crystal  symmetry  method  elastic modulus c66 [GPa]
C6H6ZnCl2N4  P21/c  ML-r²SCAN+rVV10  6
NaGdGe38Se8S32  P-1, no. 2  ML-r²SCAN+rVV10 and r²SCAN  24
BaPt3Al2 intermetallic  Pnma, no. 62  ML-DFT-r2SCAN  36
BaCaNb2Ga3Sn2  Pmm2, no. 25  ML-DFT-r2SCAN  45
MgNiNb intermetallic  Imma, no. 74  ML-DFT-r2SCAN  46
CuB2Se2S2  C2, no. 5  ML-r²SCAN+rVV10  37
Sr3Ag2Ge9Pt  C2/m  ML-DFT-r2SCAN  31
copper tantalum vanadium selenide CuTa2V2Se8  Imm2, no. 44  ML-DFT-r2SCAN  27
AuS2O5  C2/c, no. 15  ML-r²SCAN+rVV10  5
ScAu intermetallic  P4/nmm, no. 129  ML-DFT-r2SCAN  68
samarium scandium zinc nitride Sm3Sc3Zn2N10  Cm, no. 8  ML-DFT-r2SCAN  71
WSb2O6  Fmm2, no. 42  ML-DFT-r2SCAN  42
CaLa10YSn12 intermetallic  P1, no. 1  ML-r²SCAN+rVV10  37
Ge20H18I4Br4O2  P-1, no. 2  ML-r²SCAN+rVV10  7
Mg3Cu4Ni5Sn6W2  P4mm, no. 99  ML-DFT-r2SCAN  49
strontium calcium fluoride Sr2CaF6  Immm, no. 71  ML-DFT-r2SCAN  38